Pt2CoHf6 (Amm2, no. 38) was studied in ML-r²SCAN, where its formation energy equals -0.59 eV per atom.
Within ML-r²SCAN, NpCu9SiGe2 (Pmmm) is found to have a formation energy of -0.13 eV per atom.